Note: every value here is a machine-learned estimate of the named method's result; none was calculated or measured. Some random noise has been added.

When SiGe with H substituting for Ge sitting right next to the Al-on-Si substitution is treated with ML-predicted HSE06, the pair binding energy (neutral charge states, negative if unbound) is 1.14 eV.
For the nearest-neighbour pair of Ni at a site normally held by Ge and the vanadium interstitial in SiGe, we find the ML-predicted HSE06 defect binding energy (pair and separate parts all uncharged, positive means bound) to be 1.9 eV.
For a system consisting of silicon containing B at an interstitial site and Pd on the Si sublattice as nearest neighbours (remark: all defects neutral), the ML-predicted HSE06 pair binding energy is 3.63 eV.
Evaluating the interstitial binding energy (relative to the existing neutral cluster and a distant neutral interstitial, positive if bound) for the complex formed when Na at an interstitial site joins a complex of one vacancy and four Te on adjoining lattice sites in silicon with ML-predicted HSE06 gives 0.4 eV.
